Values estimated by a neural network for known or invented materials.

compound, space group, system, theory, result
SrPd2Ge4, "C2/m, monoclinic", -, ML-r2SCAN meta-GGA, ρλ product along the least favorable axis 32 ×10⁻¹⁶ Ω m²
InxGa1−xAs (x = 0.4375)–AlSb heterointerface on In0.25Al0.75As(001), -, -, ML-HSE06 + spin-orbit coupling, predicted band gap of AlSb 0.9 eV
Hf2NiF2, I4/mmm, -, ML-r²SCAN+rVV10, mass per unit volume 11 g/cm³
BaSe, R-3m, -, ML-HSE06 hybrid DFT, refraction index 2.2
Zn2AlGaO5, "P63/mmc, hexagonal", -, ML-r²SCAN + spin-orbit coupling, linear spin-splitting coefficient for holes 0.000 eV Å
BaZrCl6, "P21/c, monoclinic", T/K = 300, ML-r2SCAN meta-GGA, heat-capacity-weighted phonon–phonon linewidth in per cent of frequency 5.6
La3Re2Sn7, "Cmmm, orthorhombic", -, ML-r2SCAN meta-GGA, imaginary part of the interband dielectric function at 1.5 eV 23
Ba3Al2ReO9, "P-3m1, trigonal", -, ML-r2SCAN meta-GGA, N(EF) with SOC 0.15 per eV per atom
BaLa2TaPd2Se6, "Cmcm, orthorhombic", -, ML-r²SCAN+rVV10, ρλ product along the least favorable axis 394 ×10⁻¹⁶ Ω m²
YZrB4, "Immm, orthorhombic", -, ML-r2SCAN meta-GGA, magnetization M 0.00 μB/atom
Cs2Rb2ThZrI8Br8, "P-1, triclinic", -, ML-r²SCAN+rVV10 shifted to the HSE06 gap, refractive index at 589 nm 2.1
Hf2Au2Pd, Cmmm, -, ML-r2SCAN meta-GGA, bulk resistivity × electron mean free path 15 ×10⁻¹⁶ Ω m²
WIrPt2, "Pmmn, orthorhombic", -, ML-r2SCAN meta-GGA, daylight transmission at 10 nm thickness 11 %
Ta3W4Mo2, "P-3m1, trigonal", -, ML-r2SCAN meta-GGA, atomic volume 16 A^3/atom
C12H19P3O2, "P-1, triclinic", -, ML-r²SCAN+rVV10, energy difference between the first and second conduction bands 0.1 eV
BaSnGa, "P213, cubic", -, ML-r2SCAN meta-GGA, imaginary part of the interband dielectric function at 2 eV 19